Surrogate-model predictions

* tetragonal Sn(100) on a tetragonal Fe2B(101) substrate: ML-r2SCAN+rVV10 interfacial work of separation 2.5 J/m2